Within ML-r2SCAN+rVV10 with HSE06 band edges, the strontium yttrium oxide (001)/copper gallium sulfide (110) interface is found to have a valence offset (film less substrate) of -2.0 eV. Within ML-r2SCAN, orthorhombic KP<sub>4</sub>N<sub>7</sub> (space group Pnma) (evaluated at temperature T = 300 K) is found to have an isotopically pure lattice thermal conductivity of 11 W/(m K). Within ML-r2SCAN, the a-Al<sub>2</sub>O<sub>3</sub>/W<sub>3</sub>Ir interface, with 7 O/nm² at the interface (remark: a learned potential made the glass) is found to have a unrelaxed work of separation of 1.7 J/m². Within ML-r2SCAN, a PtSn<sub>2</sub> contact on AlGaSb<sub>2</sub> (001) is found to have an interface energy of 0.5 J/m². PdInF7 (space group P21/c) was studied in ML-HSE06, where its predicted band gap equals 3.3 eV. Within ML-r2SCAN+rVV10 with HSE06 band edges, the 1T-TaSe<sub>2</sub>/1L-SnSe junction (remark: this method failed a lab check) is found to have an electron barrier of 1.5 eV. Within an ML model of a dielectric-dependent hybrid + spin-orbit coupling, the β-(Al<sub>0.625</sub>Ga<sub>0.375</sub>)<sub>2</sub>O<sub>3</sub>/β-(Al<sub>0.25</sub>Ga<sub>0.75</sub>)<sub>2</sub>O<sub>3</sub> interface (substrate: β-AlGaO<sub>3</sub>(010)) (remark: this method failed a lab check) is found to have a hole barrier from the first layer into the second of -0.2 eV. orthorhombic Zr<sub>3</sub>Ag<sub>6</sub>Bi<sub>2</sub>Te<sub>14</sub>Pd<sub>3</sub> (space group Cccm) was studied in ML-r2SCAN+rVV10, where its predicted band gap equals 0.0 eV. A (10-10) slab of trigonal Pd<sub>2</sub>HfSe<sub>2</sub> (space group P-3m1) was studied in ML-r2SCAN, where its surface energy equals 0.5 J/m². C40H28N2SnS6 (space group P-1) was studied in ML-r2SCAN+rVV10, where its mean electron mass equals 6 electron masses. Within ML-r2SCAN, a (100) slab of orthorhombic Mg<sub>2</sub>TaN<sub>3</sub> (space group Cmc2<sub>1</sub>) is found to have an adsorption energy of C by r2SCAN of 4.2 eV. rhombohedral Co<sub>3</sub>Cr<sub>2</sub>S<sub>2</sub> (space group R-3m) was studied in ML-r2SCAN, where its mean linear thermal expansion at 300 K equals 15 ppm/K. Within ML-r2SCAN+rVV10, a (0001) slab of rhombohedral NaLaTe<sub>2</sub> (space group R-3m) is found to have a surface energy of 0.4 J/m². Within ML-r2SCAN, monoclinic C<sub>15</sub>H<sub>18</sub>F<sub>2</sub>O<sub>4</sub> (space group P2<sub>1</sub>) is found to have an electronic permittivity by r2SCAN of 2.5. Al0.125Ga0.875As/Al0.6875Ga0.3125As on AlP(001) was studied in ML-HSE06 + spin-orbit coupling (remark: this method failed a lab check), where its electron barrier from the first layer into the second equals -0.3 eV. A (05-54) slab of rhombohedral Ba<sub>3</sub>PrInS<sub>6</sub> (space group R-3c) was studied in ML-r2SCAN+rVV10, where its surface energy equals 0.8 J/m².